Predictions of a model fitted to DFT for known or invented materials:

When Zr16AlPd19N in Cmcm is calculated with ML-r2SCAN, the shear modulus is 43.8 GPa.
We ran ML-r2SCAN+rVV10 on MoSe in No. 97 and found that its bulk modulus is 57 GPa.
We ran ML-r2SCAN+U on NpO6U2 in No. 141 and found that its hole mass is 5.7 m_e.
When the (11-2) surface of Al3Ni7 in C2/m is calculated with ML-r2SCAN, the work function is 4.84 eV.
When H3Ni3Pd4 in No. 5 is calculated with ML-r2SCAN+rVV10, the estimated band gap is 0.00 eV.
We ran ML-r2SCAN, quasi-harmonic to first order on B2CoCr in No. 38 and found that its mean linear thermal expansion at 300 K by r2SCAN is 6.8 10⁻⁶/K.
When the (001) surface of C2H4O6P2Sn2 in No. 14 is calculated with ML-r2SCAN+rVV10, the surface energy is 0.24 J/m².
When AuBr3Cl9Ga3 in No. 148 is calculated with ML-r2SCAN+U+rVV10, the hole mass is 9.5 m_e.
When Mg4O5Sr in No. 87 is calculated with ML-HSE06, the estimated band gap is 5.18 eV.
We ran ML-r2SCAN on a neutral Ni-site vacancy (V_Ni) in CoNi2Se4 in No. 227 (in the nickel-rich limit) and found that its defect formation energy is 1.68 eV.
When the (112) surface of As2RhSr2 in No. 139 is calculated with ML-r2SCAN, the work function is 3.31 eV.
When a Eu-on-Hg substitution (Eu_Hg) in ordered Mg0.75Hg0.25S in No. 215 is calculated with an ML model of the study of a defect (r2SCAN, against HSE06's band edges, with one trapped carrier's self-interaction removed) (remark: further charges may be stable), the defect's formation energy in mid-gap, under the growth that favours it is 1.20 eV.